Output of a DFT surrogate for materials that may not exist (not simulated directly):

[ML-r2SCAN+U] Mg₃Fe₄(PO₄)₆ (P1̄): gap slope with pressure = 16 meV/GPa